Surrogate-model predictions

formula, space group, case, theory, remark, result
4H-silicon carbide, "P63mc, hexagonal", Ag_{C}-O_{C} complex, ML-hybrid DFT (HSE06), shallow levels aren't counted, charge-state transition level (+2/+1) referenced to the VBM 0.58 eV
ZrO2, P42/nmc, "Co migration by the interstitial mechanism, tetragonal, charge 0", ML-predicted DFT (r2SCAN), -, migration barrier 1.58 eV
hexagonal gallium(III) nitride, -, Mg_{Ga}-Mo_{Ga} complex, surrogate hybrid DFT (HSE06), -, "E_b (Mg_{Ga}[-1] + Mo_{Ga}[+2] ⇌ (Mg_{Ga}-Mo_{Ga})[+1], > 0 is attractive) 0.98 eV"
monoclinic hafnium dioxide, "P21/c, monoclinic", Sr_{Hf}-Be_{i} complex, ML-predicted hybrid DFT (HSE06), shallow levels aren't counted, charge-state transition level (+2/0) referenced to the VBM 0.72 eV
w-aluminum nitride, -, C_{N}-Mn_{Al} complex, ML-predicted hybrid DFT (HSE06), shallow levels aren't counted, charge-state transition level (-1/-2) referenced to the VBM 3.82 eV